# Properties predicted by machine learning for possibly hypothetical materials (not first-principles results)

At the ML-HSE06 with spin–orbit coupling level, the GaP/GaAs heterojunction on In0.25Ga0.75As(001) (remark: this method failed a lab check) shows a hole barrier from GaP into GaAs of -0.22 eV.
According to ML-DFT-HSE06, FeSc2O4 (Fd-3m) has an estimated bandgap energy of 3.01 eV.
At the ML-r2SCAN with HSE06's shift level, amorphous Ta41Ti34La25 oxide (remark: a learned potential made the glass; this method failed a lab check) shows an estimated optical band gap Eg from the Tauc plot of 4.42 eV.
According to ML-r2SCAN+rVV10, amorphous Al0.52Zr0.33Mg0.15O1.59 (remark: a learned potential made the glass) has a dens. of 4.05 g cm⁻³.
According to ML-DFT-r2SCAN, amorphous Co0.93Mg0.07 (remark: a learned potential made the glass) has a formation energy per atom of 0.09 eV per atom.
According to ML-DFT-r2SCAN, the c-BN(001)–PdCoO2 interface has an energy per unit interface area of -1.91 J/m^2.
At the ML-DFT-r2SCAN level, amorphous Hf0.57W0.23Ge0.12Ti0.08O2.23 (remark: a learned potential made the glass) shows a DC dielectric constant of 14.6.
At the ML-r2SCAN+rVV10 with HSE06 band edges level, cubic MgAg(110) on top of TiO2(101) (I41/amd) (remark: this method failed a lab check) shows an electron injection barrier of 0.11 eV.
According to ML-DFT-r2SCAN, BaCeAs2 (I-42d) has a static dielectric constant ε0 of 30.0.
According to ML-DFT-r2SCAN, Y3GaS2 (Immm) has an E_form of -1.76 eV per atom.
According to ML-DFT-r2SCAN, CaMg4ZnN4 (P-1) has a bulk modulus B of 112 GPa.
At the ML-DFT-HSE06 level, amorphous Si35Ge14Se9Te42 (remark: a learned potential made the glass) shows an estimated band gap (tail states excluded) of 1.67 eV.